- Mg$_{30}$NbVO$_{32}$ (P4/mmm, No. 123): ML-r2SCAN+U enthalpy of formation -2.97 eV per atom
- Sr$_{2}$La$_{14}$PaCo$_{8}$Ir$_{7}$O$_{48}$ (P2$_{1}$/c, No. 14): ML-HSE06, on the structure from r2SCAN+U optical permittivity ε$_{opt}$ 5.39
- Cs$_{2}$Rb$_{2}$P$_{2}$O$_{7}$ (C2/m, No. 12), Ti on the P site (Ti$_\text{P}$): ML-r2SCAN with HSE06 band edges (remark: further charges may be stable) (0/-) thermodynamic transition level above the valence band edge 2.27 eV
- SrCuSi2 (Pnma): ML-r²SCAN enthalpy of formation -0.37 eV per atom
- Nb$_{3}$Hg$_{3}$PRh$_{3}$Se$_{16}$ (R3, No. 146): ML-r2SCAN+rVV10 predicted VBM–CBM gap 0.00 eV
- amorphous In49Sn29Zr22 oxide: ML-r²SCAN (remark: a learned potential made the glass) static dielectric constant 17.1
- SiO$_{2}$(110) (rutile structure)–Co(0001) interface: ML-r2SCAN+rVV10 (remark: this method failed a lab check) work of interfacial separation per unit area 1.17 J/m2
- C4H20N18O2 (P-1): ML-r2SCAN+rVV10 hole effective mass 11.6 mₑ
- In$_{x}$Ga$_{1-x}$Sb (x = 0.3125)/AlSb, coherently strained to (110)-oriented GaSb: ML-HSE06 + spin-orbit coupling (remark: this method failed a lab check) E$_{c}$(AlSb) - E$_{c}$(In$_{0.3125}$Ga$_{0.6875}$Sb) 0.49 eV
- Cs$_{2}$V$_{6}$CoSe$_{29}$ (C2/m, No. 12): ML-r2SCAN+rVV10 hole effective mass 5.6 mₑ
- BeO(10−10) (wurtzite type)–Cu(111) interface: ML-r2SCAN+rVV10 (remark: this method failed a lab check) work of interfacial separation per unit area 0.66 J/m2
- CoY on amorphous HfSiO4: ML-r²SCAN (remark: a learned potential made the glass) ideal work of separation with unrelaxed surfaces 2.26 J/m2
- Ag3Sc3ZrSe8 (R-3m): ML-HSEsol optical permittivity ε$_{opt}$ 8.4
- In$_{0.4375}$Al$_{0.5625}$As$_{0.25}$Sb$_{0.75}$/InAs$_{0.125}$P$_{0.5625}$Sb$_{0.3125}$, coherently strained to (001)-oriented InAs: ML-HSE06 + spin-orbit coupling (remark: this method failed a lab check) E$_{v}$(In$_{0.4375}$Al$_{0.5625}$As$_{0.25}$Sb$_{0.75}$) - E$_{v}$(InAs$_{0.125}$P$_{0.5625}$Sb$_{0.3125}$) 0.21 eV
- Ta$_{3}$B$_{2}$C (Cmmm, No. 65), (110) facet: an ML model of the study of adsorption in HSE06 (starting from r2SCAN's structures) hydrogen adsorption energy calculated with the HSE06 hybrid functional -1.06 eV
- Li6Ti2Al3Cu3 (P63/mmc): ML-r²SCAN enthalpy of formation -0.14 eV per atom
- Ca$_{3}$ZnSi$_{5}$O$_{14}$ (P321, No. 150): ML-r²SCAN average electron effective mass 0.49 mₑ
- PrThSc$_{12}$GaCo$_{6}$ (Im-3, No. 204), (310) facet: ML-r²SCAN E$_{surf}$ 1.37 J/m2
- crystalline MoVN2 on amorphous ZrO2 with 2 O/nm² between them: ML-r²SCAN (remark: a learned potential made the glass) ideal work of separation with unrelaxed surfaces 3.19 J/m2
- Sr$_{3}$LaPt$_{8}$ (R3m, No. 160): ML-r²SCAN plasma frequency ω$_{p}$ 4.00 eV
- KH$_{7}$C$_{4}$O$_{6}$ (Cc, No. 9): ML-r2SCAN+rVV10 shear modulus 11.0 GPa
- Ni3W (Pm-3m): ML-r²SCAN orientation-averaged linear expansion coefficient α(300 K) 8.9 ×10⁻⁶ K⁻¹
- In$_{0.125}$Al$_{0.25}$Ga$_{0.625}$As/Ge, coherently strained to (001)-oriented GaAs: ML-HSE06 + spin-orbit coupling (remark: this method failed a lab check) E$_{v}$(In$_{0.125}$Al$_{0.25}$Ga$_{0.625}$As) - E$_{v}$(Ge) -0.66 eV
- β-(Al$_{x}$Ga$_{1-x}$)$_{2}$O$_{3}$ (x = 0.75)/β-(Al$_{x}$Ga$_{1-x}$)$_{2}$O$_{3}$ (x = 0.375), coherently strained to (010)-oriented β-Ga$_{2}$O$_{3}$: an ML model of a dielectric-dependent hybrid + spin-orbit coupling (remark: this method failed a lab check) E$_{c}$(β-Al$_{0.75}$Ga$_{1.25}$O$_{3}$) - E$_{c}$(β-Al$_{1.5}$Ga$_{0.5}$O$_{3}$) -0.69 eV